At the ML-HSE06 with spin–orbit coupling level, the interface of AlP$_{0.4375}$As$_{0.5625}$ with Sn$_{0.09375}$Si$_{0.90625}$ grown on In$_{0.375}$Ga$_{0.625}$P(001) (remark: this method failed a lab check) shows a conduction band discontinuity ΔE$_c$ (positive if higher in Si$_{0.90625}$Sn$_{0.09375}$) of -0.2 eV. According to ML-HSE06 with spin–orbit coupling, In0.1875Ga0.8125As/In0.8125Ga0.1875P on InP(001) (remark: this method failed a lab check) has a conduction band discontinuity ΔE$_c$ (positive if higher in In$_{0.8125}$Ga$_{0.1875}$P) of 0.3 eV. At the ML-HSE06 with spin–orbit coupling level, the interface of In$_{0.875}$Al$_{0.125}$As$_{0.6875}$P$_{0.3125}$ with Ga$_{0.5625}$Al$_{0.4375}$Sb grown on Al$_{0.9375}$Ga$_{0.0625}$Sb(001) (remark: this method failed a lab check) shows a conduction band discontinuity ΔE$_c$ (positive if higher in Al$_{0.4375}$Ga$_{0.5625}$Sb) of 1.0 eV. At the ML-HSE06 with spin–orbit coupling level, Hg0.5Cd0.5S/Al0.625Ga0.375Sb on GaAs(001) (remark: this method failed a lab check) shows a conduction band discontinuity ΔE$_c$ (positive if higher in Al$_{0.625}$Ga$_{0.375}$Sb) of 1.0 eV. At the ML-HSE06 with spin–orbit coupling level, the interface of In$_{0.1875}$Al$_{0.75}$Ga$_{0.0625}$As$_{0.9375}$P$_{0.0625}$ with Ga$_{0.6875}$In$_{0.3125}$As grown on GaP(110) (remark: this method failed a lab check) shows a conduction band discontinuity ΔE$_c$ (positive if higher in In$_{0.3125}$Ga$_{0.6875}$As) of 0.1 eV. According to ML-HSE06 with spin–orbit coupling, AlSb/In0.0625Ga0.9375As0.25Sb0.75 on InP(001) (remark: this method failed a lab check) has a conduction band discontinuity ΔE$_c$ (positive if higher in In$_{0.0625}$Ga$_{0.9375}$As$_{0.25}$Sb$_{0.75}$) of -0.2 eV. According to ML-HSE06 with spin–orbit coupling, the interface of In$_{0.75}$Al$_{0.0625}$Ga$_{0.1875}$P with In$_{0.4375}$Al$_{0.0625}$Ga$_{0.5}$P grown on GaAs(110) (remark: this method failed a lab check) has a conduction band discontinuity ΔE$_c$ (positive if higher in In$_{0.4375}$Al$_{0.0625}$Ga$_{0.5}$P) of 0.2 eV. At the ML-HSE06 with spin–orbit coupling level, the interface of Si$_{0.53125}$Ge$_{0.34375}$Sn$_{0.125}$ with Zn$_{0.1875}$Cd$_{0.3125}$Mg$_{0.5}$S grown on Si$_{0.75}$Ge$_{0.25}$(001) (remark: this method failed a lab check) shows a conduction band discontinuity ΔE$_c$ (positive if higher in Zn$_{0.1875}$Cd$_{0.3125}$Mg$_{0.5}$S) of 0.1 eV. According to ML-HSE06 with spin–orbit coupling, GaAs0.25P0.75/InP on GaAs(001) (remark: this method failed a lab check) has a conduction band discontinuity ΔE$_c$ (positive if higher in InP) of -0.3 eV. At the ML-HSE06 with spin–orbit coupling level, the interface of In$_{0.375}$Al$_{0.625}$P$_{0.9375}$Sb$_{0.0625}$ with GaAs grown on InP(110) (remark: this method failed a lab check) shows a conduction band discontinuity ΔE$_c$ (positive if higher in GaAs) of -0.6 eV. At the ML-HSE06 with spin–orbit coupling level, the interface of CdSe with GaSb$_{0.875}$As$_{0.125}$ grown on GaSb(001) (remark: this method failed a lab check) shows a conduction band discontinuity ΔE$_c$ (positive if higher in GaAs$_{0.125}$Sb$_{0.875}$) of 0.5 eV. According to ML-HSE06 with spin–orbit coupling, the interface of Ge$_{0.96875}$Si$_{0.03125}$ with Ge$_{0.46875}$Si$_{0.53125}$ grown on Si(001) (remark: this method failed a lab check) has a conduction band discontinuity ΔE$_c$ (positive if higher in Si$_{0.53125}$Ge$_{0.46875}$) of -0.2 eV.